Machine-learning estimates, not calculations

ML-r²SCAN+rVV10 gives YI₃ (0001) (R3̄) covered by InTe (111) (Fm3̄m) (remark: this method failed a lab check: work of separation) a work of separation (WoS) of 0.24 J/m2.

ML-r²SCAN+rVV10 gives the Mo (110)/GaN (101̄0) interface (remark: this method failed its lab check) an interfacial cleavage energy of 3.06 J/m2.

ML-r²SCAN+rVV10 predicts that NbAs₂ (201̄) (C2/m) covered by MgPd (100) (Pm3̄m) has a work of separation (WoS) of 2.45 J/m2.

ML-r²SCAN+rVV10 gives W₂C (101) (Pbcn) covered by Cu₂GeTe₃ (101) (Imm2) a work of separation (WoS) of 3.13 J/m2.

ML-r²SCAN+rVV10 predicts that Pm-3m LaPb3(100) on R-3 CaMgC2O6(10-14) (remark: this method failed a lab check: work of separation) has a work of separation (WoS) of 0.7 J/m2.

ML-r²SCAN+rVV10 gives the Mg (0001)/MoSi₂ (101) interface (remark: this method has passed no lab check, and failed one on pairs that react) an interfacial cleavage energy of 2.08 J/m2.

ML-r²SCAN+rVV10 gives C2/m Ni3Sn4(100) on Cmcm CrB(111) a work of separation (WoS) of 3.15 J/m2.

ML-r²SCAN+rVV10 predicts that CrSi₂ (101̄0) (P6₂22) covered by HgPo (110) (Fm3̄m) (remark: this method failed a lab check: work of separation) has a work of separation (WoS) of 2.03 J/m2.

ML-r²SCAN+rVV10 predicts that Sr₄As₂O (001) (I4/mmm) covered by ScPt (110) (Pm3̄m) (remark: this method failed a lab check: work of separation) has a work of separation (WoS) of 1.37 J/m2.

ML-r²SCAN+rVV10 gives P21/m NbSe3(001) on P63/mmc InSe(0001) (remark: this method failed a lab check: work of separation) a work of separation (WoS) of 0.27 J/m2.

ML-r²SCAN+rVV10 gives Al(111) on Mo-ended Mo3Si(001) (A15 structure) (remark: this method has passed no lab check, and failed one on pairs that react) an interfacial cleavage energy of 3.39 J/m2.

ML-r²SCAN+rVV10 predicts that Fm-3m Au(110) on I4/m Nb5Te4(110) has a work of separation (WoS) of 1.33 J/m2.

ML-r²SCAN+rVV10 gives P63/mmc Na3As(0001) on Fm-3m RbH(100) a work of separation (WoS) of 0.4 J/m2.

ML-r²SCAN+rVV10 predicts that the Ce (001)/Li-terminated LiAlO₂ (101) interface (remark: this method failed a lab check: a work of adhesion's change between two substrates) has an interfacial cleavage energy of 1.05 J/m2.

ML-r²SCAN+rVV10 gives F-43m ThNiSn(100) on Fm-3m Na2S(110) a work of separation (WoS) of 0.82 J/m2.

ML-r²SCAN+rVV10 predicts that ZrO₂ (100) (Pca2₁) covered by P₂O₅ (100) (Pnma) has a work of separation (WoS) of 0.86 J/m2.

ML-r²SCAN+rVV10 predicts that InSe (0001) (P6₃/mmc) covered by TlInSe₂ (100) (I4/mcm) has a work of separation (WoS) of 0.22 J/m2.

ML-r²SCAN+rVV10 predicts that Pm-3m Ca3PN(100) on P-31m CdAs2O6(10-10) has a work of separation (WoS) of 2.42 J/m2.

ML-r²SCAN+rVV10 gives GeSe (100) (Pnma) covered by GaP (111)B (F4̄3m) a work of separation (WoS) of 0.7 J/m2.

ML-r²SCAN+rVV10 gives P63/mmc V2AlC(0001) on R-3 CaPdF6(11-20) (remark: this method failed a lab check: work of separation) a work of separation (WoS) of 4.4 J/m2.

ML-r²SCAN+rVV10 gives the Ti (0001)/GaN (101̄0) interface (remark: this method failed its lab check) an interfacial cleavage energy of 3.37 J/m2.

ML-r²SCAN+rVV10 gives P6222 TaGe2(10-10) on Fd-3m ZnAl2S4(110) (remark: this method failed a lab check: work of separation) a work of separation (WoS) of 1.35 J/m2.

ML-r²SCAN+rVV10 predicts that BN (100) (F4̄3m) covered by ZrO₂ (100) (Pca2₁) has a work of separation (WoS) of 4.69 J/m2.

ML-r²SCAN+rVV10 gives SiTe₂ (0001) (P3̄m1) covered by AuSn₄ (010) (Ccce) a work of separation (WoS) of 0.51 J/m2.